Surrogate-model predictions

## monoclinic HfO2, Mg replacing a Hf atom paired with a Si atom occupying an O site
ML-HSE06 results
remark: shallow levels aren't counted
CBM-referenced depth of ε(+4/+2): 3.38 eV

## Hf0.5Zr0.5O2 in hafnia's polar orthorhombic form, with Hf and Zr in alternate (001) planes, Zn_Zr substitution beside substitutional Sr on the Zr sublattice
ML-estimated HSE06 results
remark: shallow levels aren't counted
CBM-referenced depth of ε(0/-1): 4.43 eV

## 4H-SiC, P atom occupying a Si site paired with Pt at a Si site
estimated HSE06 results
remark: shallow levels aren't counted
depth of the -1/-2 level below the CBM: 0.39 eV

## monoclinic ZrO2, Te on O's site next to interstitial Cr
ML-predicted HSE06 results
remark: shallow levels aren't counted
+2/+1 transition level relative to the CBM (downward): 2.39 eV

## wurtzite ZnO, N_i interstitial beside an extra, interstitial lithium atom
ML-estimated HSE06 results
remark: shallow levels aren't counted
ε(+1/0) measured down from the conduction band edge: 1.49 eV

## hafnon, HfSiO4, vacancy of O next to interstitial Ni
surrogate HSE06 results
remark: shallow levels aren't counted
CBM-referenced depth of ε(0/-1): 1.53 eV